Output of a DFT surrogate for possibly hypothetical materials.

ML-r2SCAN+rVV10 with HSE06 band edges run on ordered MgTe₀.₂Se₀.₆S₀.₂ in P2₁, antisite Te on the Se sublattice, in the growth regime where the defect forms most readily (remark: further charges may be stable) finished: ΔH_f (E_F = E_VBM + E_g/2) = 0.03 eV
ML-r2SCAN+rVV10 with HSE06 band edges run on RbTbCdTe₃ in Cmcm, interstitial H, in the growth regime where the defect forms most readily (remark: further charges may be stable) finished: ΔH_f (E_F = E_VBM + E_g/2) = 1.89 eV
ML-r2SCAN with HSE06 band edges run on BaZnAsF in P4/nmm, Ru on As's site, in the growth that favours it most (remark: further charges may be stable) finished: ΔH_f (E_F = E_VBM + E_g/2) = 1.88 eV
an ML model of the study of a defect (r2SCAN+rVV10, against HSE06's band edges) run on As2Te2Se in R-3m, interstitial Br (remark: further charges may be stable) finished: defect formation energy E_f (E_F at midgap, most favorable chemical potentials) = 2.21 eV